Estimates, from a fitted model

# ML-estimated forbidden gap [eV]
Ga<sub>0.77</sub>Sb<sub>1.23</sub>Se<sub>0.3</sub> 0.60
K<sub>2</sub>O<sub>6</sub>SnTe 3.31
B<sub>2</sub>Ca<sub>2</sub>CdO<sub>6</sub> 4.99
GeNaNd<sub>3</sub>Se<sub>7</sub> 2.07
HgCl<sub>0.75</sub>I<sub>0.25</sub> 2.94
AgAl<sub>3</sub>P<sub>2</sub>Se<sub>2</sub> 2.20
Ga<sub>1.01</sub>Ag<sub>0.61</sub>Se<sub>2.39</sub> (gallium silver selenide) 1.86
In2Hg4Ge2Br4O7 2.86